Surrogate-model predictions

Compound; Space group; System; Functional; Remark; Acceptor ionization energy (0/−1) [eV]
monoclinic HfO2; P21/c; Sc on Hf's site next to interstitial Mn; estimated hybrid DFT (HSE06); shallow levels aren't counted; 3.75